Approximate values: calculated results with some random noise added.

For the AlP0.375As0.625/AlP0.125As0.875 interface, pseudomorphic on GaAs(110), the band offset CBM(second layer) − CBM(first layer) at the approximate HSE06+SOC level of theory is about 0.16 eV.
[approximate HSE06+SOC] The band offset CBM(second layer) − CBM(first layer) for the aluminum arsenide/Al0.375Ga0.625As0.5P0.5 interface, pseudomorphic on GaAs(001) is -0.09 eV.
The value we adopt for the approximate HSE06+SOC band offset CBM(second layer) − CBM(first layer) of the In0.0625Al0.1875Ga0.75Sb/In0.875Ga0.125As0.8125Sb0.1875 interface, pseudomorphic on GaSb(110) is -0.91 eV.
As for Hg0.625Cd0.375S0.3125Se0.6875/ZnTe on CdS0.75Te0.25(001), the band offset CBM(second layer) − CBM(first layer) with approximate HSE06+SOC comes out at about 2.0 eV.
The short answer is that the approximate HSE06+SOC band offset CBM(second layer) − CBM(first layer) for the indium phosphide/In0.125Al0.75Ga0.125As interface, pseudomorphic on InP(001) is about 0.39 eV.
Based on approximate HSE06+SOC, the band offset CBM(second layer) − CBM(first layer) for the ZnTe0.5Se0.5/Zn0.4375Hg0.5625Se interface, pseudomorphic on MgS0.1875Se0.8125(001) is estimated at about -1.08 eV.
